Surrogate-model predictions

estimated r2SCAN+rVV10 run on YB2(11-20)/Si(110) junction (remark: this method failed a lab check: work of separation) finished: work of separation W_sep = 3.2 J/m^2